# Properties predicted by machine learning for real and hypothetical materials (not calculations)

Calculations on NiY4N8 (F-43m, #216) with ML-r2SCAN, quasi-harmonic to first order yield a mean linear thermal expansion at 300 K by r2SCAN of 9 10⁻⁶/K.

With ML-r2SCAN, quasi-harmonic to first order, we obtain for FeAsO4 (I41/a, #88) a mean linear thermal expansion at 300 K by r2SCAN of 8 10⁻⁶/K.

Calculations on Zr2N (P42/mnm, #136) with ML-r2SCAN yield a mean linear thermal expansion at 300 K of 5 ppm/K.

With ML-r2SCAN, quasi-harmonic to first order, we obtain for MgTi4Pt5 (Immm, #71) a mean linear thermal expansion at 300 K by r2SCAN of 10 10⁻⁶/K.

With ML-r2SCAN, we obtain for LuMgFe2Ge2 (I4/mmm, #139) a mean linear thermal expansion at 300 K of 12 ppm/K.

Calculations on Ta2AlC (P63/mmc, #194) with ML-r2SCAN yield a mean linear thermal expansion at 300 K of 6 ppm/K.

Calculations on ReGe15 (Pm-3m, #221) with ML-r2SCAN yield a mean linear thermal expansion at 300 K of 9 ppm/K.

With ML-r2SCAN, quasi-harmonic to first order, we obtain for Hf3GaN2 (Cmcm, #63) a mean linear thermal expansion at 300 K by r2SCAN of 7 10⁻⁶/K.